Machine-learning estimates, not calculations

compound	symmetry	system	method	result
4H-silicon carbide	P63mc	Al–F defect pair (Al_Si–F_i)	ML-HSE06	binding energy Eb (Al_Si[-] + F_i[+] -> (Al_Si–F_i)[0], energy cost of separating the pair) 1.04 eV
InGaZnO4	P2/m	Si on Zn's site next to Ti on Ga's site, an ordered alloy	estimated HSE06	binding energy Eb (neutral pair from neutral constituents, energy cost of separating the pair) -0.51 eV